Machine-learning estimates, not calculations

At the estimated HSE06 level, vacancy-assisted Ba on Si sites (with V_Si) [+2] in 4H-SiC shows a migration barrier of 5.6 eV.
According to surrogate HSE06, interstitially diffusing Te with charge +6 in rutile GeO2 has a migration barrier of 2.37 eV.